Task: estimate the ML-PBEsol result for the (110) surface of Sr2Pa3PPt2O16 (C2/c).
Answer: ionization potential 5.33 eV

Task: estimate the ML-r2SCAN+rVV10 with HSE06 band edges result for 1L-WSi₂N₄ on a Ti₂CCl₂ electrode (remark: this method failed a lab check).
Answer: electron barrier 2.00 eV